formula	symmetry	system	method	frequency below which heat is carried (50%) [cm-1]
Dy₃InSe₂O₁₂	P321	at T = 300 K	ML-r2SCAN	52.1